Values estimated by a neural network (not simulated directly)

ML-r2SCAN run on LuLaAs2 (P63mc), (21-30) surface finished: work function φ = 3.72 eV
ML-r2SCAN run on Pd₃Au₄Bi (112) (I4/mmm) finished: work function φ = 4.65 eV
ML-r2SCAN run on Pd3RhSe4 (P-3m1), (10-10) surface finished: work function φ = 5.23 eV
ML-PBEsol run on cubic NaWO₃ (210) finished: work function φ = 3.56 eV
ML-r2SCAN+rVV10 run on Sb₇S (11-20) (R-3m) finished: work function φ = 4.38 eV
ML-r2SCAN run on Ba₃SiMo₂O₉ (100) (P-1) finished: work function φ = 2.87 eV
ML-RPBE run on palladium silicide (112) (I4/mmm) finished: work function φ = 4.71 eV
ML-r2SCAN run on Ni2Al2Si (Pmmn), (001) surface finished: work function φ = 4.47 eV